At the ML-RPBE level, the (1 1 0) Be3Hg2Ge5As10 surface [C2/m] shows an adsorption energy of O by RPBE of -0.16 eV.
According to ML-RPBE, the (0 1 0) AgHgAlTe3 surface [Cm] has an adsorption energy of O by RPBE of 0.82 eV.
According to an ML model of the study of adsorption in HSE06+D4 (starting from r2SCAN's structures), the (10-14) Rb5GeTe4 surface [R-3m] has an adsorption energy of C by HSE06+D4 of 4.51 eV.
According to ML-RPBE, the (0 0 1) VMnRuPt surface [Pmmm] has an adsorption energy of H by RPBE of -0.48 eV.
At the ML-r2SCAN level, the (0001) Sr3SnSeS3 surface [R3m] shows an adsorption energy of OOH by r2SCAN of 3.88 eV.
At the ML model of the study of adsorption in HSE06+D4 (starting from r2SCAN's structures) level, the (2-1-13) CoPd5In9 surface [P31m] shows an adsorption energy of H by HSE06+D4 of -0.33 eV.
According to an ML model of the study of adsorption in HSE06 (starting from r2SCAN's structures), the (0 0 1) Ag2ZnSnSe2S2 surface [C2] has an adsorption energy of CO by HSE06 of -0.25 eV.
According to ML-RPBE, the (1 1 0) Zr3Pd4Pt2 surface [I4/mmm] has an adsorption energy of H by RPBE of -0.47 eV.
At the ML-RPBE level, the (101) surface of ErCoGa [Pnma] shows an adsorption energy of O by RPBE of -1.84 eV.
According to an ML model of the study of adsorption in HSE06+D4 (starting from r2SCAN+rVV10's structures), the (1 0 -4) Na3AlTe3 surface [P21/c] has an adsorption energy of H by HSE06+D4 of 1.30 eV.
At the ML-RPBE level, the (0 1 0) RbAlTi3O8 surface [Cm] shows an adsorption energy of COOH by RPBE of -0.11 eV.
According to ML-r2SCAN, the (2 3 -1) Sr3Ag8TiNb3O13 surface [P-1] has an adsorption energy of N by r2SCAN of 0.30 eV.
At the ML-r2SCAN level, the (0 1 -1) ScCo14Sn6As2Pt10 surface [P-1] shows an adsorption energy of H by r2SCAN of -0.65 eV.
At the ML model of the study of adsorption in HSE06+D4 (starting from r2SCAN's structures) level, the (0001) ScZrNi2Sn2 surface [R3m] shows an adsorption energy of H by HSE06+D4 of -1.03 eV.
According to ML-r2SCAN, the (1 0 1) Lu4MgGe4 surface [Pnma] has an adsorption energy of H by r2SCAN of -1.03 eV.
According to ML-RPBE, the (10-14) Fe2Co3Mg surface [P-3m1] has an adsorption energy of S by RPBE of -2.28 eV.
According to an ML model of the study of adsorption in HSE06+D4 (starting from r2SCAN+rVV10's structures), the (1 0 2) C7H5ClN4O surface [P21/c] has an adsorption energy of H by HSE06+D4 of 0.39 eV.
According to ML-RPBE, the (2 1 1) Ba4Y2O7 surface [P21/c] has an adsorption energy of CO by RPBE of -0.80 eV.
At the ML-RPBE level, the (0 1 0) Pd2PtGe surface [Fmmm] shows an adsorption energy of N by RPBE of 1.41 eV.
At the ML-RPBE level, the (1 1 0) Si2FeGa surface [Fm-3m] shows an adsorption energy of H by RPBE of -0.04 eV.
According to ML-r2SCAN, the (1 3 0) Fe28Ga5Te8 surface [P4/m] has an adsorption energy of H by r2SCAN of -0.58 eV.
At the ML-r2SCAN level, the (10-14) sodium lanthanum sulfide surface [R-3m] shows an adsorption energy of H by r2SCAN of 1.24 eV.
At the ML-RPBE level, the (100) surface of BaIrO3 [C2/m] shows an adsorption energy of Cl by RPBE of -1.22 eV.
According to ML-r2SCAN, the (100) surface of Si6NiRuPt4 [Pmm2] has an adsorption energy of F by r2SCAN of -1.42 eV.